Crystal	Symmetry	Case	Method	Remark	Result
Cu2ZnGeSe2S2	#31	-	ML-r²SCANh	-	optical permittivity ε_opt 7.56
Li2Mn2VMo	P-3	-	ML-r²SCAN	-	shear modulus 37.0 GPa
KB15N15(N3)	#6	-	ML-r²SCAN+rVV10	-	m_h* 1.71 m_e
FeZrNbO6	#102	-	ML-r²SCAN+U	-	m_h* 2.04 m_e
C16H10CdN4O4S2	#2	-	ML-r²SCAN, without spin-orbit coupling, over all directions	-	electron effective mass m* 8.1 m_e
antimony-tellurium-sulfur glass (21 at.% Sb, 63 at.% Te and 16 at.% S)	-	-	an ML model of a learned potential	-	density ρ 5.59 g/cm^3
barium indium tantalate (Ba2InTaO6)	#12	neutral missing Ta atom, Ta-rich conditions	ML-r²SCAN	-	E_form 16.49 eV
Ba3MgGe2O8	#15	-	ML-r²SCAN	without LO-TO splitting	highest optical phonon frequency at Γ 817 cm⁻¹
CaLa2Te4	#10	-	ML-r²SCAN	-	bulk modulus B_0 29.3 GPa
Sc3MgGa2	#164	neutral missing Sc atom, Sc-rich conditions	ML-r²SCAN	-	E_form 1.20 eV
Ag7Sc8SbTe18	C2/m	-	ML-HSE	-	predicted bandgap energy 0.00 eV
1L-PdSe2 on a gold(111) electrode	-	-	ML-r²SCAN+rVV10 with HSE06 band edges	this method failed a lab check	electron injection barrier 0.87 eV
Sr2GeS2Se2	#11	-	ML-r²SCAN and r²SCAN+rVV10	-	static relative permittivity 12.9
SiPtCu	#187	-	ML-r²SCAN	-	bulk modulus B_0 185 GPa
Zn3(AsS4)2	#14	(0 1 1) slab	ML-r²SCAN	-	valence band maximum below the vacuum level 6.25 eV
Ca15Al2Ga4Ag3	#141	-	ML-r²SCAN	-	predicted bandgap energy 0.00 eV